Machine-learning estimates, not calculations

Q: What does ML-predicted r2SCAN+rVV10 give for cubic YPo(100)/SiO2(001) [I-42d] (remark: this method failed a lab check: work of separation)?
A: The ideal work of separation is 1.7 J m-2.

Q: What does ML-predicted r2SCAN+rVV10 give for trigonal Hf2N2S(0001)/perovskite SrBiO3(011)?
A: The ideal work of separation is 1.2 J m-2.

Task: estimate the ML-predicted r2SCAN+rVV10 result for Fm-3m ThP(100) on P4/mmm BaNb7O9(001).
Answer: ideal work of separation 2 J m-2

Task: estimate the ML-predicted r2SCAN+rVV10 result for P-3m1 Pr2O2S(01-11) on R3c BiAlO3(11-20).
Answer: ideal work of separation 1.3 J m-2

Task: estimate the ML-predicted r2SCAN+rVV10 result for bcc Nb(100)/hexagonal Re(10-10).
Answer: ideal work of separation 5.1 J m-2

Q: What does ML-predicted r2SCAN+rVV10 give for P63/mmc VP(10-10) on I41/amd HfSiO4(100) (remark: this method failed a lab check: work of separation)?
A: The ideal work of separation is 0.9 J m-2.

Task: estimate the ML-predicted r2SCAN+rVV10 result for Cmcm Pd3S(001) on I4/mcm Mo2B(211).
Answer: ideal work of separation 3.3 J m-2

Task: estimate the ML-predicted r2SCAN+rVV10 result for Rh(001) on TaB(101) (CrB structure) (remark: this method has passed no lab check, and failed one on pairs that react).
Answer: ideal work of separation 5.2 J m-2

Q: What does ML-predicted r2SCAN+rVV10 give for F-43m Li2AgSb(100) on Fm-3m BaSe(100)?
A: The ideal work of separation is 0.8 J m-2.

Task: estimate the ML-predicted r2SCAN+rVV10 result for I4/mmm Pt2Si(112) on P21/c LaVO4(010) (remark: this method failed a lab check: work of separation).
Answer: ideal work of separation 0.8 J m-2

Task: estimate the ML-predicted r2SCAN+rVV10 result for cubic NiMnSb(110)/orthorhombic GeSe(100) (remark: this method failed a lab check: work of separation).
Answer: ideal work of separation 0.9 J m-2

Q: What does ML-predicted r2SCAN+rVV10 give for C15 YPt2(111)/cubic CdTe(100) (remark: this method failed a lab check: work of separation)?
A: The ideal work of separation is 2 J m-2.

Q: What does ML-predicted r2SCAN+rVV10 give for α-Ga(001)/scheelite-type SrZnF4(001) (remark: this method failed a lab check: work of separation)?
A: The ideal work of separation is 0.4 J m-2.

Task: estimate the ML-predicted r2SCAN+rVV10 result for Fm-3m Co(110) on P63mc CdBr2(0001) (remark: this method failed a lab check: work of separation).
Answer: ideal work of separation 0.5 J m-2

Q: What does ML-predicted r2SCAN+rVV10 give for cubic SrHg(110)/cubic Li2S(110) (remark: this method failed a lab check: work of separation)?
A: The ideal work of separation is 0.9 J m-2.

Task: estimate the ML-predicted r2SCAN+rVV10 result for Pm-3m HfRu(100) on Pn-3m SiC2N4(111) (remark: this method failed a lab check: work of separation).
Answer: ideal work of separation 2.2 J m-2

Task: estimate the ML-predicted r2SCAN+rVV10 result for rhombohedral SbI3(0001)/β-PbF2(111).
Answer: ideal work of separation 0.3 J m-2

Task: estimate the ML-predicted r2SCAN+rVV10 result for P63/m Ti3Se4(11-20) on Pnma Ni2Si(101).
Answer: ideal work of separation 1.6 J m-2

Q: What does ML-predicted r2SCAN+rVV10 give for fcc Au(110)/fergusonite GdNbO4(010) (remark: this method failed a lab check: work of separation)?
A: The ideal work of separation is 0.6 J m-2.

Task: estimate the ML-predicted r2SCAN+rVV10 result for hexagonal La(0001)/cubic Co2MnGa(110).
Answer: ideal work of separation 3 J m-2

Q: What does ML-predicted r2SCAN+rVV10 give for hexagonal YB2(10-10)/β-KBiS2(11-20) (remark: this method failed a lab check: work of separation)?
A: The ideal work of separation is 1.6 J m-2.

Task: estimate the ML-predicted r2SCAN+rVV10 result for L12 HfIr3(100)/cubic ZrO2(110) (remark: this method failed a lab check: work of separation).
Answer: ideal work of separation 2.3 J m-2

Q: What does ML-predicted r2SCAN+rVV10 give for cubic LaCd(110)/antifluorite Rh2P(111)?
A: The ideal work of separation is 2.8 J m-2.

Task: estimate the ML-predicted r2SCAN+rVV10 result for hexagonal Tc(10-11)/cubic TiN(100).
Answer: ideal work of separation 3 J m-2